Surrogate-model predictions

With ML-r2SCAN+rVV10, we obtain for tetragonal SrAu2O4(110) on a trigonal BaMg2Bi2(0001) substrate a work of interfacial separation of 2.87 J/m².

With ML-r2SCAN+rVV10, we obtain for rhombohedral calcium cyanamide (01-12) on a tetragonal Si3Ge(110) [diamond structure (100)] substrate a work of interfacial separation of 0.64 J/m².

With ML-r2SCAN+rVV10, we obtain for a film of cobalt(0001) on potassium tantalate (110) (cubic perovskite type) (remark: this method failed a lab check: a work of adhesion's change between two substrates) a work of separation (WoS) of 1.12 J/m².

With ML-r2SCAN+rVV10, we obtain for cubic TmAu(100) on an orthorhombic SrNbO3(010) substrate a work of interfacial separation of 2.34 J/m².

Calculations on cubic gallium arsenide (111)B on a trigonal Ge2As2Te5(0001) substrate with ML-r2SCAN+rVV10 yield a work of interfacial separation of 0.58 J/m².

Calculations on hexagonal niobium disilicide (10-10) on a cubic Laves phase NdPt2(110) substrate with ML-r2SCAN+rVV10 yield a work of interfacial separation of 3.69 J/m².

Calculations on cubic magnesium ditelluride (100) on a B1 potassium iodide (100) substrate with ML-r2SCAN+rVV10 yield a work of interfacial separation of 0.29 J/m².

Calculations on trigonal dititanium oxide (0001) on an orthorhombic SrCaGe(100) substrate with ML-r2SCAN+rVV10 (remark: this method failed a lab check: work of separation) yield a work of interfacial separation of 1.33 J/m².

With ML-r2SCAN+rVV10, we obtain for cubic lanthanum dihydride (110) on a cubic lithium telluride (110) substrate (remark: this method failed a lab check: work of separation) a work of interfacial separation of 0.77 J/m².

Calculations on cubic Laves phase YNi2(110) on an α-Al(110) substrate with ML-r2SCAN+rVV10 yield a work of interfacial separation of 3.98 J/m².

With ML-r2SCAN+rVV10, we obtain for cubic HfRu(110) on an orthorhombic ruthenium diantimonide (010) substrate (remark: this method failed a lab check: work of separation) a work of interfacial separation of 2.49 J/m².

Calculations on MoSi2-type TaNi2(110) on an orthorhombic Nb2B3(111) substrate with ML-r2SCAN+rVV10 yield a work of interfacial separation of 4.31 J/m².

Calculations on cubic LaPt2(111) on an α-Ta(110) substrate with ML-r2SCAN+rVV10 yield a work of interfacial separation of 3.43 J/m².

Calculations on R-3c AlF3(10-11) on R-3m Sr3V2O8(0001) with ML-r2SCAN+rVV10 yield a work of interfacial separation of 0.45 J/m².

With ML-r2SCAN+rVV10, we obtain for cubic copper(I) chloride (110) on a cubic sodium selenide (110) substrate a work of interfacial separation of 0.63 J/m².

Calculations on δ-Ni2Si(100) on an orthorhombic sodium tetrafluoroaluminate (010) substrate with ML-r2SCAN+rVV10 (remark: this method failed a lab check: work of separation) yield a work of interfacial separation of 0.49 J/m².